Machine-learning estimates for real and hypothetical materials:

ML-r²SCAN predicts that MnN [F-43m] has a Debye temperature of 405 K.
ML-r²SCAN gives Sr2CuAgN [P4/mmm] a Debye temperature of 277 K.
ML-r²SCAN predicts that Bi4Nb2O11 [P-1] has a Debye temperature of 321 K.
ML-r²SCAN predicts that Au6RhPd2 [P-3m1] has a Debye temperature of 186 K.
ML-r²SCAN predicts that NiRh3B2 [C2/m] has a Debye temperature of 424 K.
ML-r2SCAN+rVV10 predicts that Ca6Sb3As2Se [P6mm] has a Debye temperature of 267 K.
ML-r²SCAN predicts that Ti2Cu3Ir2Pt4S [P-6m2] has a Debye temperature of 320 K.
ML-r²SCAN gives DyIr2Ge2 [I4/mmm] a Debye temperature of 323 K.